{"compound": "In0.25Al0.125Ga0.625N/In0.25Al0.75N interface on a (10−10) AlN substrate", "method": "ML-HSE06+SOC", "remark": "this method failed a lab check", "valence band discontinuity ΔEv (positive if higher in In0.25Al0.125Ga0.625N) [eV]": 0.4}
{"compound": "Na2YAs3", "space_group": "Cm, No. 8", "method": "ML-r²SCAN", "shear modulus μ [GPa]": 25}
{"compound": "CaSr2Mg9", "space_group": "R-3m, No. 166", "method": "ML-r²SCAN", "shear modulus μ [GPa]": 18}
{"compound": "AlCuNiPt5", "space_group": "Pbam, No. 55", "method": "ML-r²SCAN", "bulk resistivity at room temperature [μΩ-cm]": 18}